Note: every value here is a machine-learned estimate of the named method's result; none was calculated or measured. Some random noise has been added.

Going by ML-estimated DFT-HSE06, the binding energy for neutral defects (positive means attraction) for Mg on the Ge site adjacent to Ba on the Ge site in zinc-blende SiGe (ordered alloy structure) should be 1.9 eV.
If you need the vacancy-dopant cluster binding energy (amount by which the neutral cluster lies below all its isolated neutral parts) for the vacancy-centred SiSnV cluster in α-Ge, ML-estimated DFT-HSE06 gives about 1.1 eV.
The short answer is that the ML-estimated DFT-HSE06 binding energy (positive if they attract) (between neutral defects) for C on Si's site next to interstitial H in zinc-blende SiGe (F-43m, an ordered alloy) is 1.5 eV.
For the vacancy-centred SnBe3V cluster in diamond-cubic Ge (Fd-3m), we find the ML-estimated DFT-HSE06 overall cluster binding energy (all species neutral, positive when more stable than the fully separated parts) to be about 2.7 eV.
